ML-r2SCAN+rVV10 with HSE06 band edges gives R-3 ZnTiO3(0001) on F-43m GaP(110) a valence-band edge of the film above that of the substrate of -2.27 eV.
ML-r2SCAN+rVV10 with HSE06 band edges predicts that the monoclinic Bi2In4S9(101)/cubic GaAs(111)B interface has a valence-band edge of the film above that of the substrate of -1.66 eV.
ML-r2SCAN+rVV10 with HSE06 band edges predicts that the trigonal GaAsO4(0001)/cubic Si(110) interface has a valence-band edge of the film above that of the substrate of -3.93 eV.
ML-r2SCAN+rVV10 with HSE06 band edges gives the cubic Y2Ti2O7(110)/cubic CrN(100) interface a valence-band edge of the film above that of the substrate of -2.81 eV.
ML-r2SCAN+rVV10 with HSE06 band edges gives the cubic CuI(110)/tetragonal ScVO4(100) interface a valence-band edge of the film above that of the substrate of 3.27 eV.
ML-r2SCAN+rVV10 with HSE06 band edges predicts that the hexagonal MnTe(10-12)/hexagonal AlN(10-10) interface has a valence-band edge of the film above that of the substrate of 2.77 eV.
ML-r2SCAN+rVV10 with HSE06 band edges gives the tetragonal LuPO4(100)/orthorhombic FeSe2(001) interface a valence-band edge of the film above that of the substrate of -3.55 eV.
ML-r2SCAN+rVV10 with HSE06 band edges predicts that the rhombohedral Cr2O3(0001)/tetragonal Ca4Sb2O(001) interface has a valence-band edge of the film above that of the substrate of -3.02 eV.